These calculated values have been blurred a little, so none is exact.

If you need the (+/2+) CTL above the VBM for the Al-N pair (AlSi–NO) in alpha-quartz SiO₂ (P3₂21, No. 154) (remark: the host may rearrange around Al_Si–N_O(+2)), approximate r2SCAN gives about -0.41 eV.
The predicted (0/2+) CTL above the VBM for Cl on Te's site next to interstitial H in zinc-blende CdTe (F-43m), using approximate r2SCAN, is 0.14 eV.
Based on approximate HSE06, the (5-/3-) CTL above the VBM for the Sr-Ta pair (SrHf–TaHf) in HfZrO₄ (Pc, No. 7, an ordered alloy) (remark: some electrons of Sr_Hf–Ta_Hf(-5) may be the host's own; Sr_Hf–Ta_Hf(-5) may not be converged) is estimated at about 5.0 eV.
According to approximate r2SCAN, the (-/2+) CTL above the VBM for the C-Cd pair (CP–CdIn) in zinc-blende InP (F4̄3m, No. 216) (remark: C_P–Cd_In(+2) can rearrange into a lower defect; the host may rearrange around C_P–Cd_In(+2); C_P–Cd_In can rearrange into a lower defect) equals 0.03 eV.
In the case of Be on B's site next to Be on B's site in BN (F-43m), the (2-/-) CTL above the VBM from approximate r2SCAN is 1.55 eV.
The approximate r2SCAN functional places the (0/+) CTL above the VBM for interstitial N in wurtzite AlN (P63mc) at about 1.65 eV.
In the approximate HSE06 description of the Mg-N pair (MgC–NC) in diamond (C), the acceptor ionization energy (-/0) is 2.51 eV.
Property: (0/+) CTL above the VBM; system: Mg on Hf's site next to Sr on Hf's site in monoclinic HfO2 (P21/c) (remark: the host may rearrange around Mg_Hf–Sr_Hf(+1); a lower state of Mg_Hf–Sr_Hf(+1) may be missing; the host may rearrange around Mg_Hf–Sr_Hf(0)); approximate HSE06 value: about 1.02 eV.
We report the approximate PBE0 (+/3+) CTL above the VBM for C on O's site next to interstitial Li in alpha-quartz SiO2 (P3221) (remark: the host may rearrange around C_O–Li_i(+3); C_O–Li_i(+3) may not be converged; C_O–Li_i(+1) is lower with its parts further apart) as about 1.8 eV.
We consider the Be-C pair (BeB–CN) in hexagonal BN, for which the approximate r2SCAN (2-/-) CTL above the VBM is about 2.73 eV.
Approximate PBE0 predicts the (2-/0) CTL above the VBM for the H-H pair (Hᵢ–Hᵢ) in hafnon (HfSiO₄) to be 6.1 eV.
